Properties predicted by machine learning for real and hypothetical materials (not first-principles results)

With an ML model of a dielectric-dependent hybrid+SOC, we obtain for the junction between KTa₀.₅Nb₀.₅O₃ and SrHf₀.₂₅Ti₀.₇₅O₃, pseudomorphic on K₀.₅Ag₀.₅TaO₃(001) (remark: this method failed a lab check) a conduction band offset E_c(SrHf₀.₂₅Ti₀.₇₅O₃) − E_c(KTa₀.₅Nb₀.₅O₃) of 0.46 eV.
With an ML model of a dielectric-dependent hybrid+SOC, we obtain for the junction between K₀.₅Na₀.₅Ta₀.₇₅Nb₀.₂₅O₃ and BaTiO₃, pseudomorphic on La₀.₅Bi₀.₅Al₀.₇₅Sc₀.₂₅O₃(001) (remark: this method failed a lab check) a conduction band offset E_c(BaTiO₃) − E_c(K₀.₅Na₀.₅Ta₀.₇₅Nb₀.₂₅O₃) of 0.00 eV.
Calculations on β-Al0.75Ga1.25O3/β-Al0.5In0.5GaO3 on β-In0.25Ga1.75O3(010) with an ML model of a dielectric-dependent hybrid+SOC (remark: this method failed a lab check) yield a conduction band offset E_c(β-Al₀.₅In₀.₅GaO₃) − E_c(β-Al₀.₇₅Ga₁.₂₅O₃) of -0.76 eV.
Calculations on the junction between AgNbO₃ and SrHf₀.₅Sn₀.₅O₃, pseudomorphic on LaYO₃(001) with an ML model of a dielectric-dependent hybrid+SOC (remark: this method failed a lab check) yield a conduction band offset E_c(SrHf₀.₅Sn₀.₅O₃) − E_c(AgNbO₃) of 3.01 eV.
Calculations on the junction between β-Ga₂O₃ and β-AlIn₀.₂₅Ga₀.₇₅O₃, pseudomorphic on β-Al₀.₅In₀.₅GaO₃(001) with an ML model of a dielectric-dependent hybrid+SOC (remark: this method failed a lab check) yield a conduction band offset E_c(β-AlIn₀.₂₅Ga₀.₇₅O₃) − E_c(β-Ga₂O₃) of 0.54 eV.
With an ML model of a dielectric-dependent hybrid+SOC, we obtain for the junction between K₀.₅Na₀.₅TaO₃ and YSc₀.₇₅In₀.₂₅O₃, pseudomorphic on KTaO₃(001) (remark: this method failed a lab check) a conduction band offset E_c(YSc₀.₇₅In₀.₂₅O₃) − E_c(K₀.₅Na₀.₅TaO₃) of 2.83 eV.
Calculations on the junction between AgNbO₃ and SrZrO₃, pseudomorphic on PrScO₃(001) with an ML model of a dielectric-dependent hybrid+SOC (remark: this method failed a lab check) yield a conduction band offset E_c(SrZrO₃) − E_c(AgNbO₃) of 2.40 eV.
With an ML model of a dielectric-dependent hybrid+SOC, we obtain for the junction between Sr₀.₅Pb₀.₅TiO₃ and PbZrO₃, pseudomorphic on PbHfO₃(001) (remark: this method failed a lab check) a conduction band offset E_c(PbZrO₃) − E_c(Sr₀.₅Pb₀.₅TiO₃) of 0.83 eV.
With an ML model of a dielectric-dependent hybrid+SOC, we obtain for the junction between β-Al₀.₅In₀.₅GaO₃ and β-Al₀.₂₅Ga₁.₇₅O₃, pseudomorphic on β-Al₁.₅In₀.₅O₃(2̄01) (remark: this method failed a lab check) a conduction band offset E_c(β-Al₀.₂₅Ga₁.₇₅O₃) − E_c(β-Al₀.₅In₀.₅GaO₃) of 0.03 eV.
Calculations on β-Ga2O3/β-AlIn0.25Ga0.75O3 on β-In0.25Ga1.75O3(−201) with an ML model of a dielectric-dependent hybrid+SOC (remark: this method failed a lab check) yield a conduction band offset E_c(β-AlIn₀.₂₅Ga₀.₇₅O₃) − E_c(β-Ga₂O₃) of 0.66 eV.
Calculations on Sr0.5Pb0.5Zr0.25Ti0.75O3/Ba0.5Pb0.5SnO3 on KTaO3(001) with an ML model of a dielectric-dependent hybrid+SOC (remark: this method failed a lab check) yield a conduction band offset E_c(Ba₀.₅Pb₀.₅SnO₃) − E_c(Sr₀.₅Pb₀.₅Zr₀.₂₅Ti₀.₇₅O₃) of -0.24 eV.
Calculations on the junction between β-Al₀.₂₅In₀.₂₅Ga₁.₅O₃ and β-Al₁.₅Ga₀.₅O₃, pseudomorphic on β-Al₁.₂₅Ga₀.₇₅O₃(001) with an ML model of a dielectric-dependent hybrid+SOC (remark: this method failed a lab check) yield a conduction band offset E_c(β-Al₁.₅Ga₀.₅O₃) − E_c(β-Al₀.₂₅In₀.₂₅Ga₁.₅O₃) of 1.47 eV.
With an ML model of a dielectric-dependent hybrid+SOC, we obtain for the junction between NaSbO₃ and CaHfO₃, pseudomorphic on SrTiO₃(001) (remark: this method failed a lab check) a conduction band offset E_c(CaHfO₃) − E_c(NaSbO₃) of 3.86 eV.
With an ML model of a dielectric-dependent hybrid+SOC, we obtain for CaTiO3/K0.5Na0.5Ta0.25Nb0.75O3 on KNbO3(001) (remark: this method failed a lab check) a conduction band offset E_c(K₀.₅Na₀.₅Ta₀.₂₅Nb₀.₇₅O₃) − E_c(CaTiO₃) of -0.61 eV.
With an ML model of a dielectric-dependent hybrid+SOC, we obtain for La0.5Bi0.5Al0.25Sc0.75O3/LaScO3 on CaHfO3(001) (remark: this method failed a lab check) a conduction band offset E_c(LaScO₃) − E_c(La₀.₅Bi₀.₅Al₀.₂₅Sc₀.₇₅O₃) of 1.74 eV.
With an ML model of a dielectric-dependent hybrid+SOC, we obtain for the junction between β-Ga₂O₃ and β-AlGaO₃, pseudomorphic on β-Al₁.₂₅Ga₀.₇₅O₃(2̄01) (remark: this method failed a lab check) a conduction band offset E_c(β-AlGaO₃) − E_c(β-Ga₂O₃) of 0.92 eV.
With an ML model of a dielectric-dependent hybrid+SOC, we obtain for the junction between CaHfO₃ and CaSnO₃, pseudomorphic on SrTiO₃(001) (remark: this method failed a lab check) a conduction band offset E_c(CaSnO₃) − E_c(CaHfO₃) of -2.02 eV.
With an ML model of a dielectric-dependent hybrid+SOC, we obtain for the junction between β-Al₁.₅In₀.₂₅Ga₀.₂₅O₃ and β-Al₀.₅In₀.₂₅Ga₁.₂₅O₃, pseudomorphic on β-Al₀.₇₅In₀.₅Ga₀.₇₅O₃(010) (remark: this method failed a lab check) a conduction band offset E_c(β-Al₀.₅In₀.₂₅Ga₁.₂₅O₃) − E_c(β-Al₁.₅In₀.₂₅Ga₀.₂₅O₃) of -0.69 eV.
Calculations on the junction between β-Al₀.₂₅In₀.₅Ga₁.₂₅O₃ and β-AlIn₀.₅Ga₀.₅O₃, pseudomorphic on β-Al₀.₅Ga₁.₅O₃(2̄01) with an ML model of a dielectric-dependent hybrid+SOC (remark: this method failed a lab check) yield a conduction band offset E_c(β-AlIn₀.₅Ga₀.₅O₃) − E_c(β-Al₀.₂₅In₀.₅Ga₁.₂₅O₃) of 0.32 eV.
Calculations on the junction between Ba₀.₅Ca₀.₅TiO₃ and PbTiO₃, pseudomorphic on AgTaO₃(001) with an ML model of a dielectric-dependent hybrid+SOC (remark: this method failed a lab check) yield a conduction band offset E_c(PbTiO₃) − E_c(Ba₀.₅Ca₀.₅TiO₃) of 0.02 eV.
With an ML model of a dielectric-dependent hybrid+SOC, we obtain for the junction between La₀.₅Y₀.₅Al₀.₅Sc₀.₅O₃ and SrZr₀.₅Hf₀.₅O₃, pseudomorphic on SrTiO₃(001) (remark: this method failed a lab check) a conduction band offset E_c(SrZr₀.₅Hf₀.₅O₃) − E_c(La₀.₅Y₀.₅Al₀.₅Sc₀.₅O₃) of -0.96 eV.
Calculations on the junction between β-Al₀.₅In₀.₂₅Ga₁.₂₅O₃ and β-Al₁.₂₅Ga₀.₇₅O₃, pseudomorphic on β-Al₀.₂₅Ga₁.₇₅O₃(2̄01) with an ML model of a dielectric-dependent hybrid+SOC (remark: this method failed a lab check) yield a conduction band offset E_c(β-Al₁.₂₅Ga₀.₇₅O₃) − E_c(β-Al₀.₅In₀.₂₅Ga₁.₂₅O₃) of 0.78 eV.
Calculations on the junction between K₀.₅Ag₀.₅NbO₃ and BaTiO₃, pseudomorphic on SrTiO₃(001) with an ML model of a dielectric-dependent hybrid+SOC (remark: this method failed a lab check) yield a conduction band offset E_c(BaTiO₃) − E_c(K₀.₅Ag₀.₅NbO₃) of 0.47 eV.
With an ML model of a dielectric-dependent hybrid+SOC, we obtain for the junction between β-Al₁.₅In₀.₅O₃ and β-Al₁.₅Ga₀.₅O₃, pseudomorphic on β-Al₀.₂₅Ga₁.₇₅O₃(010) (remark: this method failed a lab check) a conduction band offset E_c(β-Al₁.₅Ga₀.₅O₃) − E_c(β-Al₁.₅In₀.₅O₃) of 0.71 eV.
With an ML model of a dielectric-dependent hybrid+SOC, we obtain for BiAl0.75Sc0.25O3/CaZr0.75Ti0.25O3 on SrZr0.25Hf0.75O3(001) (remark: this method failed a lab check) a conduction band offset E_c(CaZr₀.₇₅Ti₀.₂₅O₃) − E_c(BiAl₀.₇₅Sc₀.₂₅O₃) of 1.00 eV.
Calculations on β-Al0.5In0.5GaO3/β-Al0.5Ga1.5O3 on β-Ga2O3(001) with an ML model of a dielectric-dependent hybrid+SOC (remark: this method failed a lab check) yield a conduction band offset E_c(β-Al₀.₅Ga₁.₅O₃) − E_c(β-Al₀.₅In₀.₅GaO₃) of 0.41 eV.
Calculations on the junction between YAl₀.₂₅In₀.₇₅O₃ and BaTiO₃, pseudomorphic on Na₀.₅Ag₀.₅NbO₃(001) with an ML model of a dielectric-dependent hybrid+SOC (remark: this method failed a lab check) yield a conduction band offset E_c(BaTiO₃) − E_c(YAl₀.₂₅In₀.₇₅O₃) of -1.97 eV.
Calculations on the junction between La₀.₅Bi₀.₅ScO₃ and SrSnO₃, pseudomorphic on NaNbO₃(001) with an ML model of a dielectric-dependent hybrid+SOC (remark: this method failed a lab check) yield a conduction band offset E_c(SrSnO₃) − E_c(La₀.₅Bi₀.₅ScO₃) of -0.63 eV.
Calculations on the junction between LaInO₃ and La₀.₅Bi₀.₅Sc₀.₅Lu₀.₅O₃, pseudomorphic on SrZrO₃(001) with an ML model of a dielectric-dependent hybrid+SOC (remark: this method failed a lab check) yield a conduction band offset E_c(La₀.₅Bi₀.₅Sc₀.₅Lu₀.₅O₃) − E_c(LaInO₃) of -0.31 eV.
Calculations on the junction between La₀.₅Bi₀.₅LuO₃ and Ba₀.₅Pb₀.₅Sn₀.₅Ti₀.₅O₃, pseudomorphic on Sr₀.₅Pb₀.₅ZrO₃(001) with an ML model of a dielectric-dependent hybrid+SOC (remark: this method failed a lab check) yield a conduction band offset E_c(Ba₀.₅Pb₀.₅Sn₀.₅Ti₀.₅O₃) − E_c(La₀.₅Bi₀.₅LuO₃) of -0.67 eV.
With an ML model of a dielectric-dependent hybrid+SOC, we obtain for the junction between SrZr₀.₅Sn₀.₅O₃ and Ca₀.₅Pb₀.₅SnO₃, pseudomorphic on BaSnO₃(001) (remark: this method failed a lab check) a conduction band offset E_c(Ca₀.₅Pb₀.₅SnO₃) − E_c(SrZr₀.₅Sn₀.₅O₃) of -2.34 eV.
Calculations on the junction between β-Al₀.₂₅Ga₁.₇₅O₃ and β-Al₁.₂₅In₀.₂₅Ga₀.₅O₃, pseudomorphic on β-AlGaO₃(010) with an ML model of a dielectric-dependent hybrid+SOC (remark: this method failed a lab check) yield a conduction band offset E_c(β-Al₁.₂₅In₀.₂₅Ga₀.₅O₃) − E_c(β-Al₀.₂₅Ga₁.₇₅O₃) of 0.48 eV.